Approximate values from a learned model for materials that may not exist (not simulated directly)

## Hf3Ga11 (Immm)
ML-DFT-r2SCAN results
volume-specific absorption cross-section σ_abs/V of a small sphere in H₂O (700–1350 nm): 3.09 μm²/μm³

## V2PSe (#160)
ML-DFT-r2SCAN results
volume-specific absorption cross-section σ_abs/V of a small sphere in H₂O (700–1350 nm): 5.39 μm²/μm³

## Mn4Mg7Ca3 (#12)
ML-DFT-r2SCAN results
volume-specific absorption cross-section σ_abs/V of a small sphere in H₂O (700–1350 nm): 4.38 μm²/μm³

## kappa-phase Mo4Zr9O3
ML-DFT-r2SCAN results
volume-specific absorption cross-section σ_abs/V of a small sphere in H₂O (700–1350 nm): 4.01 μm²/μm³

## Al8Cu3La3 (#71)
ML-DFT-r2SCAN results
volume-specific absorption cross-section σ_abs/V of a small sphere in H₂O (700–1350 nm): 3.88 μm²/μm³

## SnIn5Tm2Ca3 (#186)
ML-DFT-r2SCAN results
volume-specific absorption cross-section σ_abs/V of a small sphere in H₂O (700–1350 nm): 3.78 μm²/μm³

## Ba4Ti6Al3CuO3 (Pmmn)
ML-DFT-r2SCAN results
volume-specific absorption cross-section σ_abs/V of a small sphere in H₂O (700–1350 nm): 5.64 μm²/μm³

## EuCd (Pm-3m)
ML-DFT-r2SCAN results
volume-specific absorption cross-section σ_abs/V of a small sphere in H₂O (700–1350 nm): 8.05 μm²/μm³

## Mn2Mg (#194)
ML-DFT-r2SCAN results
volume-specific absorption cross-section σ_abs/V of a small sphere in H₂O (700–1350 nm): 4.47 μm²/μm³

## GdRh2Zn4 (P42/mnm)
ML-DFT-r2SCAN results
volume-specific absorption cross-section σ_abs/V of a small sphere in H₂O (700–1350 nm): 4.80 μm²/μm³

## ZnPt4Rh5 (#47)
ML-DFT-r2SCAN results
volume-specific absorption cross-section σ_abs/V of a small sphere in H₂O (700–1350 nm): 1.79 μm²/μm³

## Pt4Ni8Co7Fe9 (#12)
ML-DFT-r2SCAN results
volume-specific absorption cross-section σ_abs/V of a small sphere in H₂O (700–1350 nm): 4.23 μm²/μm³